Machine-learning estimates for real and hypothetical materials (not first-principles results).

Q: What does ML-r²SCAN+rVV10 with HSE06 band edges give for W(110) on Ti-ended CaTiO3(010) (orthorhombic perovskite structure)?
A: The electron barrier is 0.34 eV.

Task: estimate the ML model of the study of a defect (r²SCAN, against HSE06's band edges) result for the Ni interstitial in monoclinic GeO<sub>3</sub>Zn<sub>2</sub> (P2<sub>1</sub>, no. 4) (remark: further charges may be stable).
Answer: defect's formation energy in mid-gap, under the growth that favours it 2.01 eV

Q: What does ML-r²SCAN+rVV10 give for amorphous Ta<sub>0.23</sub>Ge<sub>0.16</sub>Sb<sub>0.44</sub>Te<sub>0.17</sub> (remark: a learned potential made the glass)?
A: The density is 7.70 g/cm³.

Task: estimate the ML-r²SCAN with HSE06 band edges result for Ba replacing Ag in rhombohedral AgErSe<sub>2</sub> (R-3m, no. 166) (in the growth that favours it most) (remark: further charges may be stable).
Answer: formation energy with Fermi level in mid gap 1.63 eV

Task: estimate the ML-r²SCAN with HSE06 band edges result for interstitial O in NaCuO (I4/mmm) (in the growth that favours it most) (remark: further charges may be stable).
Answer: formation energy with Fermi level in mid gap 1.10 eV

Task: estimate the ML-r²SCAN result for trigonal AsB<sub>35</sub>N<sub>36</sub> (P3m1, no. 156).
Answer: electronic permittivity by r2SCAN 4.45

Q: What does ML-r²SCAN give for tetragonal Al<sub>8</sub>CaInLiSi (P4/nmm, no. 129)?
A: The bulk modulus is 65 GPa.

Task: estimate the ML-r²SCAN result for trigonal CeGa<sub>3</sub>O<sub>20</sub>Te<sub>3</sub>V<sub>3</sub> (P-3, no. 147).
Answer: shear modulus 37.9 GPa

Task: estimate the ML-r²SCAN+rVV10 result for CoPt(100) grown on cubic zinc sulfide (110) (remark: this method failed a lab check).
Answer: work of separation 1.73 J/m²

Q: What does an ML model of a learned potential give for amorphous Sb<sub>0.23</sub>Te<sub>0.1</sub>S<sub>0.67</sub>?
A: The density is 3.73 g/cm³.

Q: What does ML-r²SCAN give for rhombohedral Ca<sub>4</sub>Ga<sub>5</sub>Rh<sub>9</sub> (R-3m, no. 166)?
A: The bulk modulus is 129 GPa.

Q: What does ML-r²SCAN+rVV10 give for amorphous B78H22 at 2.080 g/cm³ (remark: a learned potential made the glass)?
A: The formation energy is 0.15 eV/atom.

Q: What does ML-r²SCAN give for Fe in W at 800 K?
A: The free energy of segregation to grain boundaries is -0.89 eV.

Task: estimate the ML-r²SCAN with HSE06 band edges result for Zr replacing Er in monoclinic ErNaO<sub>2</sub> (C2/c, no. 15) (remark: further charges may be stable; 4f levels left out).
Answer: transition level above valence band (+1/0) 5.24 eV

Task: estimate the ML-r²SCAN result for silicon(110) covered by Pt<sub>2</sub>Ge.
Answer: interface energy -0.73 J/m²

Task: estimate the ML-HSE06 + spin-orbit coupling result for GaN/Mg0.0625Zn0.9375O on Mg0.375Zn0.625O(10−10) (remark: this method failed a lab check).
Answer: hole barrier from the first layer into the second 0.03 eV

Q: What does ML-r²SCAN+rVV10 give for W(110) on B-ended MgB2(0001) (aluminium diboride structure) (remark: this method failed a lab check)?
A: The work of separation is 6.27 J/m².

Q: What does ML-r²SCAN+rVV10 give for monoclinic PtS<sub>4</sub>Se (P2/m, no. 10) (temperature: 300)?
A: The mean lattice thermal conductivity with one isotope of each element at 300 K by the Boltzmann equation in r2SCAN is 17.8 W/(m K).

Q: What does ML-r²SCAN give for a (100)-oriented orthorhombic Mg<sub>6</sub>ReRh<sub>5</sub> surface (Cmmm, no. 65)?
A: The surface energy is 1.64 J/m2.

Task: estimate the ML-HSE result for orthorhombic As<sub>2</sub>BaCaCd (Cmc2<sub>1</sub>, no. 36).
Answer: estimated band gap 1.29 eV

Q: What does ML-r²SCAN+rVV10 give for the lead tungstate (001) (scheelite type)–copper(111) interface (remark: this method failed a lab check)?
A: The work of separation is 0.65 J/m².

Q: What does ML-r²SCAN give for monoclinic Ge<sub>2</sub>O<sub>7</sub>Tl<sub>2</sub> (C2/m, no. 12)?
A: The estimated band gap is 1.11 eV.

Task: estimate the ML-r²SCAN result for tetragonal Co<sub>25</sub>Mo<sub>6</sub>Nb<sub>5</sub>W<sub>4</sub> (I4/mmm, no. 139).
Answer: estimated band gap 0.00 eV

Task: estimate the ML-r²SCAN result for K2LiYH6 (Fm-3m).
Answer: bulk modulus 24.0 GPa

Task: estimate the ML-DD-RSH-CAM result for In replacing Cd in cubic Cd<sub>3</sub>S<sub>4</sub>Zn (P-43m, no. 215) (remark: further charges may be stable).
Answer: transition level above valence band (+1/0) 2.96 eV

Q: What does ML-r²SCAN+rVV10 with HSE06 band edges give for CaZn<sub>2</sub>As<sub>2</sub>(10-11) with a bismuth indate (010) overlayer?
A: The valence offset (film less substrate) is -2.63 eV.

Q: What does ML-r²SCAN+rVV10 with HSE06 band edges give for the ceria(111) (fluorite type)–CuAu(101) interface?
A: The electron barrier is 0.86 eV.

Task: estimate the ML-r²SCAN result for the (111) surface of VCr2As (Pmmn).
Answer: work function 4.11 eV

Task: estimate the ML-r²SCAN+rVV10 result for a neutral Bi vacancy in BiLaO2 (R-3m) (Bi-rich).
Answer: formation energy 0.46 eV

Task: estimate the ML-r²SCAN+rVV10 with HSE06 band edges result for an In-on-Ag antisite in orthorhombic AgInSeTe (Pna2<sub>1</sub>, no. 33) (remark: further charges may be stable).
Answer: transition level above valence band (+1/0) 0.96 eV

Task: estimate the ML model of a dielectric-dependent hybrid + spin-orbit coupling result for β-Al0.75Ga1.25O3/β-In0.25Ga1.75O3 on β-In0.25Ga1.75O3(001) (remark: this method failed a lab check).
Answer: electron barrier from the first layer into the second -0.72 eV

Task: estimate the ML-r²SCAN result for tetragonal GeMgNa<sub>2</sub>O<sub>4</sub> (I-4, no. 82).
Answer: electronic permittivity by r2SCAN 2.58